TaSn$_{2}$ on top of 4H-SiC(0001)
functional: ML-DFT-r2SCAN
γ$_{int}$: 1.8 J m⁻²

Mo$_{2}$N on top of GaN(10$\bar{1}$0)
functional: ML-DFT-r2SCAN
γ$_{int}$: 1.7 J m⁻²

Mg$_{2}$Er on top of InP(001)
functional: ML-DFT-r2SCAN
γ$_{int}$: -1.2 J m⁻²

ZrRu on top of AlGaAs$_{2}$(110)
functional: ML-DFT-r2SCAN
γ$_{int}$: 0.7 J m⁻²

Pt$_{2}$Si on top of GaN(10$\bar{1}$0)
functional: ML-DFT-r2SCAN
γ$_{int}$: 1.2 J m⁻²

VPd$_{2}$ on top of 4H-SiC(000$\bar{1}$)
functional: ML-DFT-r2SCAN
γ$_{int}$: 1.1 J m⁻²

NiGe on top of 3C-SiC(001)
functional: ML-DFT-r2SCAN
γ$_{int}$: 1.7 J m⁻²

Au$_{5}$Sn on top of GaAs(110)
functional: ML-DFT-r2SCAN
γ$_{int}$: 0.5 J m⁻²

TaNi3 on CdSe(000-1)
functional: ML-DFT-r2SCAN
γ$_{int}$: 1.1 J m⁻²

LaIr$_{2}$ on top of Si(111), with segregated Se
functional: ML-DFT-r2SCAN
γ$_{int}$: -0.6 J m⁻²

ScNiGa$_{2}$ on top of GaAs(110)
functional: ML-DFT-r2SCAN
γ$_{int}$: 0.6 J m⁻²

TiGe$_{2}$ on top of AlN(000$\bar{1}$)
functional: ML-DFT-r2SCAN
γ$_{int}$: 2.0 J m⁻²

AuSn on top of GaAs(001)
functional: ML-DFT-r2SCAN
γ$_{int}$: 0.7 J m⁻²

Eu on top of Ge(111)
functional: ML-DFT-r2SCAN
γ$_{int}$: -2.1 J m⁻²

PdCu on H-terminated diamond(110)
functional: ML-DFT-r2SCAN
γ$_{int}$: 0.5 J m⁻²

BaSi$_{6}$ on top of InAs(001)
functional: ML-DFT-r2SCAN
γ$_{int}$: -0.7 J m⁻²